Learned estimates of DFT results for materials that may not exist (not first-principles results):

Within ML-r2SCAN with HSE06 band edges, the AlGaN2(000-1)–CuAl interface (remark: this method failed a lab check) is found to have an electron barrier of 1.8 eV.
the N-terminated diamond(100)–YIr interface was studied in ML-r2SCAN with HSE06 band edges (remark: this method failed a lab check), where its electron barrier equals 3.6 eV.
the Si(110)–Sc5Si3 interface, with Ga segregation was studied in ML-r2SCAN with HSE06 band edges (remark: this method failed a lab check), where its electron barrier equals 0.3 eV.
the GaN(000-1)–LaGa2 interface was studied in ML-r2SCAN with HSE06 band edges (remark: this method failed a lab check), where its electron barrier equals 1.0 eV.
Within ML-r2SCAN with HSE06 band edges, the InAlP2(001)–Nb3Sb interface (remark: this method failed a lab check) is found to have an electron barrier of 1.0 eV.
the ZnO(0001)–Be4B interface was studied in ML-r2SCAN with HSE06 band edges (remark: this method failed a lab check), where its electron barrier equals -0.9 eV.
Within ML-r2SCAN with HSE06 band edges, Nb3Pb on Ge(111) (remark: this method failed a lab check) is found to have an electron barrier of 0.5 eV.
the Ga2AsSb(001)–Hf2Ga3 interface was studied in ML-r2SCAN with HSE06 band edges (remark: this method failed a lab check), where its electron barrier equals 0.1 eV.
the SiGe(100)–BaSi interface was studied in ML-r2SCAN with HSE06 band edges (remark: this method failed a lab check), where its electron barrier equals 0.6 eV.
the diamond(100)–FeB4 interface was studied in ML-r2SCAN with HSE06 band edges (remark: this method failed a lab check), where its electron barrier equals 4.6 eV.
Within ML-r2SCAN with HSE06 band edges, the AlGaAs2(001)–Ta5Si3 interface (remark: this method failed a lab check) is found to have an electron barrier of 0.9 eV.
Nb3In on c-BN(001) was studied in ML-r2SCAN with HSE06 band edges (remark: this method failed a lab check), where its electron barrier equals 3.4 eV.